- Ge2Mg5Tb (space group Immm, #71): ML-r2SCAN meta-GGA optical reflectivity R at 550 nm 56 %
- Ga2PdW6 (space group P-62m, #189): ML-r2SCAN meta-GGA optical reflectivity R at 550 nm 55 %
- Co2CuGa (space group Fm-3m, #225): ML-r2SCAN meta-GGA optical reflectivity R at 550 nm 57 %
- IrTi3 (space group Immm, #71): ML-r2SCAN meta-GGA optical reflectivity R at 550 nm 59 %
- Cu2PY2 (space group P4/mbm, #127): ML-r2SCAN meta-GGA optical reflectivity R at 550 nm 43 %
- MgBa2SnN (space group I41/acd): ML-r2SCAN+rVV10 optical reflectivity R at 550 nm 33 %
- Ba6In5Sn (space group Cmmm, #65): ML-r2SCAN meta-GGA optical reflectivity R at 550 nm 60 %
- AlAuYb (space group Pnma, #62): ML-r2SCAN meta-GGA optical reflectivity R at 550 nm 56 %
- TiFeIrPb (space group F-43m): ML-r2SCAN meta-GGA optical reflectivity R at 550 nm 50 %
- La15Zn7In4Ga22Ir29 (space group P63/mmc): ML-r2SCAN meta-GGA optical reflectivity R at 550 nm 52 %
- B4WY (space group P-3, #147): ML-r2SCAN meta-GGA optical reflectivity R at 550 nm 45 %
- Ag4AlPdZn4 (space group Amm2, #38): ML-r2SCAN meta-GGA optical reflectivity R at 550 nm 68 %
- Ti5RuRh4 (space group P4/mmm): ML-r2SCAN meta-GGA optical reflectivity R at 550 nm 45 %
- Hf4ZnGa3Mo16 (space group C2/m): ML-r2SCAN meta-GGA optical reflectivity R at 550 nm 59 %
- Al2Ga2GePt (space group P3m1, #156): ML-r2SCAN meta-GGA optical reflectivity R at 550 nm 54 %
- NiSc6Sn2 (space group P-62m, #189): ML-r2SCAN meta-GGA optical reflectivity R at 550 nm 42 %